Surrogate-model predictions

Crystal	Symmetry	Case	Method	Remark	Result
monoclinic hafnium dioxide	P21/c, No. 14	diffusion of O-site P via O vacancies, charge state +1	surrogate DFT (r2SCAN)	-	migration barrier 2.61 eV
Ga2O3	C2/m	Li migration by the vacancy mechanism, β-phase, on Ga's site, paired with a vacancy of Ga, charge -5	ML-estimated DFT (r2SCAN)	-	migration barrier 1.59 eV
3C-carborundum	F-43m, No. 216	In_i diffusion, charge state +1	surrogate DFT (r2SCAN)	-	migration barrier 2.02 eV
diamond cubic Si	Fd-3m	B on Si's site next to Pd on Si's site	ML-estimated hybrid DFT (HSE06)	shallow levels aren't counted	(0/1-) thermodynamic transition level above the valence band edge 0.7 eV